P-43m Cu3NbSe4(110)/F-43m GaSb(110) interface
functional: ML-r2SCAN+rVV10
remark: this method failed a lab check
work of separation: 0.63 J/m²

Fm-3m CeO2(110)/Cmcm SnSe(010) interface
functional: ML-r2SCAN+rVV10
remark: this method failed a lab check
work of separation: 0.79 J/m²